- CReN2(20-23) surface (P6_3/mmc): ML-r2SCAN surface formation energy 1.66 J/m²
- Ca2La2O5(30-2) surface (P2_1/c): ML-r2SCAN surface formation energy 0.95 J/m²
- PbMgBr4 (P2/m), (100) surface: ML-r²SCAN+rVV10 surface formation energy 0.16 J/m²
- YHf3N4(10-10) surface (P6_3/mmc): ML-r2SCAN surface formation energy 1.94 J/m²
- Pt3Zn2Rh(110) surface (Cmmm): ML-PBEsol surface formation energy 2.03 J/m²
- Li2MgSnCl6 (R3), (0001) surface: ML-r2SCAN surface formation energy 0.13 J/m²
- lanthanum tungsten nitride (LaWN3) (C2/c), (22-1)-oriented surface: ML-PBEsol surface formation energy 1.16 J/m²
- Ta2Si3PbW6(100) surface (Iba2): ML-r2SCAN surface formation energy 2.14 J/m²
- HfAlC(001) surface (I-4m2): ML-r²SCAN+rVV10 surface formation energy 1.78 J/m²
- CsPd3Cd3MnAs3Se12(11-23) surface (R3): ML-r²SCAN+rVV10 surface formation energy 0.55 J/m²
- Ca2FeSbO6(310) surface (I4/m): ML-r²SCAN+U surface formation energy 1.41 J/m²
- ScMo2(10-10) surface (P6/mmm): ML-r2SCAN surface formation energy 2.20 J/m²